Calculated results with some random noise added

{"compound": "low quartz (SiO2)", "system": "H at an interstitial site paired with substitutional B on the Si site at nearest-neighbour distance", "method": "approximate HSE06", "binding energy (positive if they attract) (between neutral defects) [eV]": 5.59}
{"compound": "monoclinic ZrO2", "system": "nitrogen replacing an oxygen atom paired with strontium at a zirconium site", "method": "approximate HSE06", "binding energy (positive if they attract) (N_O(+4) + Sr_Zr(-2) → N_O–Sr_Zr(+2)) [eV]": 2.2}